{"compound": "a-TaPbBiOx (Ta:Pb:Bi = 79:12:9)", "method": "ML-r2SCAN", "remark": "a learned potential made the glass", "static dielectric constant": 20.8}